These calculated values have been blurred a little, so none is exact

formula, space group, case, method, remark, Ec − ε(-3/-4) [eV]
HfZrO4, Pc, "complex formed by W substituting for Hf and a Hf vacancy defect, ordered alloy", approximate HSE06 hybrid DFT, W_Hf–v_Hf(-4) may not be converged; W_Hf–v_Hf can rearrange into a lower defect; a level of W_Hf–v_Hf may be missing, 1.59